Tl(0001) on ScB₂(101̄1) (aluminium diboride type) was studied in ML-r2SCAN+rVV10 (remark: this method failed a lab check), where its ideal work of separation equals 1.40 J/m².